Estimates for ideal, clean interfaces

{"formula": "film of bcc W (110) on CsPbCl3 (100)", "xc": "surrogate r2SCAN+rVV10", "remark": "this method failed a lab check: work of separation", "W_sep [J/m2]": 1.1}
{"formula": "film of TiIr3 (110) on NaMgF3 (001)", "xc": "surrogate r2SCAN+rVV10", "remark": "this method failed a lab check: work of separation", "W_sep [J/m2]": 1.4}